Machine-learning estimates, not calculations

When MoSi2(001) (I4/mmm) on top of Fe3Al2Si4(021) (Cmcm) is calculated with ML-estimated r²SCAN+rVV10, the work of separation is 3.12 J/m2.
When PdHg(110) (P4/mmm) on top of Cu3Sn(001) (Pmmn) is calculated with ML-estimated r²SCAN+rVV10, the work of separation is 1.85 J/m2.
When Ti2AlN(0001) (P6_3/mmc) on top of WS2(0001) (P6_3/mmc) is calculated with ML-estimated r²SCAN+rVV10 (remark: this method failed a lab check: work of separation), the work of separation is 1.77 J/m2.
We ran ML-estimated r²SCAN+rVV10 on Ca(111) on Ni2Si(210) (Co2Si structure) (remark: this method has passed no lab check, and failed one on pairs that react) and found that its work of separation is 2.41 J/m2.
When Ti4O5(101) (I4/m) on top of AgScSe2(10-10) (P-3m1) is calculated with ML-estimated r²SCAN+rVV10 (remark: this method failed a lab check: work of separation), the work of separation is 2.16 J/m2.
We ran ML-estimated r²SCAN+rVV10 on FePt(100) (P4/mmm) on top of Co2MnGa(110) (Fm-3m) and found that its work of separation is 4.42 J/m2.
When Cr(110) on In2O3(11−20) (corundum structure) is calculated with ML-estimated r²SCAN+rVV10 (remark: this method failed a lab check: a work of adhesion's change between two substrates), the work of separation is 3.43 J/m2.
We ran ML-estimated r²SCAN+rVV10 on VNi3(112) (I4/mmm) on top of Nb3Pt(110) (Pm-3n) and found that its work of separation is 4.56 J/m2.
We ran ML-estimated r²SCAN+rVV10 on Ge(110) (Fd-3m) on top of RbLuS2(10-14) (R-3m) and found that its work of separation is 0.62 J/m2.
When AgCd2GaS4(100) (Pmn2_1) on top of MoS2(0001) (P6_3/mmc) is calculated with ML-estimated r²SCAN+rVV10, the work of separation is 0.29 J/m2.
When Ti6O(0001) (P-31c) on top of Zr(0001) (P6_3/mmc) is calculated with ML-estimated r²SCAN+rVV10, the work of separation is 4.02 J/m2.
We ran ML-estimated r²SCAN+rVV10 on Au(001) on FeB-type TiB(210) (remark: this method has passed no lab check, and failed one on pairs that react) and found that its work of separation is 3.22 J/m2.
When Pnma SrZrO3(010) on P4/nmm AgLaOS(102) is calculated with ML-estimated r²SCAN+rVV10, the work of separation is 1.45 J/m2.
We ran ML-estimated r²SCAN+rVV10 on I41/amd Sn(100) on I-42d CuInTe2(110) (remark: this method failed a lab check: work of separation) and found that its work of separation is 0.5 J/m2.
We ran ML-estimated r²SCAN+rVV10 on Fm-3m LiF(100) on Fd-3m Co3O4(100) and found that its work of separation is 0.9 J/m2.
When Pd(111) on B-type pentoxide-type Ta2O5(111) is calculated with ML-estimated r²SCAN+rVV10 (remark: this method failed a lab check: a work of adhesion's change between two substrates), the work of separation is 1.08 J/m2.